Rough figures, taken from calculations and perturbed at random

With approximate HSE06, we obtain for Ca occupying one Al site directly beside the Si_Al substitutional defect in corundum (Al2O3) (remark: some electrons of Ca_Al–Si_Al(-4) may be the host's own; the host may rearrange around Ca_Al–Si_Al(-4); some electrons of Si_Al(-3) may be the host's own) a binding energy of the -4 complex of -0.46 eV.
With approximate HSE06, we obtain for the La-on-Hf substitution as a nearest neighbour of the O vacancy in monoclinic HfO2 a binding energy (positive if they attract) (La_Hf(-1) + v_O(-1) → La_Hf–v_O(-2)) of 0.42 eV.
With approximate HSE06, we obtain for In on Ga's site next to interstitial Ga in beta-Ga2O3 [C2/m] a binding energy for In_Ga(0) + Ga_i(+3) → In_Ga–Ga_i(+3) of 0.02 eV.
Calculations on Ge on Si's site next to Ti on Si's site in beta-Si3N4 [P63/m] with approximate HSE06 (remark: Ge_Si–Ti_Si(-3) has rearranged away from the named sites; some electrons of Ge_Si–Ti_Si(-3) may be the host's own) yield a fixed-charge binding energy (q = -3) of -0.82 eV.
Calculations on Re on the W sublattice directly beside O on the S sublattice in 2H-WS2 with approximate HSE06 (remark: the donor level of Re_W is probably too deep) yield a complex binding energy with E_F at the valence band's top of -0.59 eV.
With approximate HSE06, we obtain for a vacancy of Zn next to a vacancy of Zn in zinc-blende ZnS (remark: v_Zn–v_Zn(0) can rearrange into a lower defect; v_Zn–v_Zn can rearrange into a lower defect) a binding energy (positive if they attract) (between neutral defects) of 1.34 eV.
With approximate HSE06, we obtain for N on the C sublattice and the Si monovacancy on neighbouring sites in 3C-SiC [F-43m] (remark: v_Si can rearrange into a lower defect) a defect-pair binding energy for N_C(+1) + v_Si(-1) + e⁻ → N_C–v_Si(-1) of 2.03 eV.
Calculations on N on O's site next to a vacancy of O in rutile GeO2 with approximate HSE06 yield a binding energy with the Fermi level at the conduction band's bottom of 0.45 eV.
Calculations on the Si vacancy adjacent to the Zr-on-Si substitution in α-quartz SiO2 with approximate HSE06 (remark: a lower state of Zr_Si–v_Si(+1) may be missing; Zr_Si–v_Si can rearrange into a lower defect) yield a binding energy with the Fermi level at the valence band's top of 3.51 eV.
Calculations on the 1NN complex of a single Se atom replacing Si with Zn occupying one Si site in c-Si with approximate HSE06 yield a binding energy (positive if they attract) (Se_Si(+2) + Zn_Si(-1) → Se_Si–Zn_Si(+1)) of 1.88 eV.
Calculations on a nearest-neighbor pair of a V_O vacancy and substitutional Al on the Hf sublattice in HfZrO4 [Pc] (an ordered alloy) with approximate HSE06 yield an energy released by the reaction Al_Hf(0) + v_O(+2) → Al_Hf–v_O(+2) of 0.84 eV.
With approximate HSE06, we obtain for a complex of the N_O substitutional defect and a single F atom replacing O at nearest-neighbour separation in rhombohedral LaAlO3 a binding energy for F_O(+1) + N_O(0) → F_O–N_O(+1) of -0.2 eV.
With approximate HSE06, we obtain for a P atom occupying a Ge site beside C on the Si site in zinc-blende SiGe [F-43m] (an ordered alloy) (remark: C_Si–P_Ge(0) can rearrange into a lower defect; C_Si(0) can rearrange into a lower defect) a complex binding energy for total charge 0 of -0.13 eV.
Calculations on Ca on Zr's site next to Sr on Zr's site in m-ZrO2 with approximate HSE06 (remark: the host may rearrange around Ca_Zr–Sr_Zr(0); the host may rearrange around Ca_Zr(0); the host may rearrange around Sr_Zr(0)) yield a reaction energy gain for Ca_Zr(0) + Sr_Zr(0) → Ca_Zr–Sr_Zr(0) of 1.41 eV.
With approximate HSE06, we obtain for interstitial F with a single F interstitial as its nearest neighbour in crystalline InGaZnO4, with Ga and Zn ordered in rows (remark: F_i can rearrange into a lower defect) an energy lowering upon pairing, F_i(-1) + F_i(-1) → F_i–F_i(-2) of 0.47 eV.
Calculations on the nearest-neighbour configuration of Si substituting for Al and N at an interstitial site in wurtzite AlN with approximate HSE06 yield a binding energy (Fermi level at the valence band's top) of -1.35 eV.
With approximate HSE06, we obtain for Li at a Be site next to the Be vacancy in wurtzite BeO (remark: Li_Be–v_Be can rearrange into a lower defect) a pair binding energy for a Fermi level at the conduction band's bottom of -1.25 eV.
Calculations on Ti substituting for Hf in the first coordination shell of P at a site normally held by Si in zircon-type HfSiO4 with approximate HSE06 yield a binding energy in the neutral charge state of 3.44 eV.
With approximate HSE06, we obtain for the Mg_C-S_C pair in diamond (C) a complex binding energy, Mg_C(0) + S_C(+2) → Mg_C–S_C(+2) of 2.89 eV.
With approximate HSE06, we obtain for a nearest-neighbor pair of a V_Ga vacancy and magnesium in place of one gallium atom in zinc-blende GaP [F-43m] (remark: Mg_Ga–v_Ga(0) can rearrange into a lower defect; Mg_Ga–v_Ga can rearrange into a lower defect; v_Ga can rearrange into a lower defect) a binding energy of the 0 complex of 1.3 eV.
With approximate HSE06, we obtain for a nearest-neighbor pair of an extra, interstitial H atom and N substituting for As in zinc-blende GaAs (remark: the host may rearrange around N_As–H_i(-1)) a binding energy (Fermi level at the conduction band's bottom) of 0.82 eV.
With approximate HSE06, we obtain for Na on Zn's site next to interstitial Li in wurtzite ZnO [P63mc] (remark: a level of Na_Zn may be missing) a binding energy with the Fermi level at mid-gap of 0.68 eV.
With approximate HSE06, we obtain for interstitial Ga with substitutional B on the Ga site as its nearest neighbour in wurtzite GaN (remark: B_Ga–Ga_i(+3) has rearranged away from the named sites) a Fermi-level-dependent binding energy at mid-gap of 3.35 eV.
Calculations on the Na_Cd-H_i pair in zinc-blende CdTe with approximate HSE06 yield a binding energy with the Fermi level at the conduction band's bottom of 0.28 eV.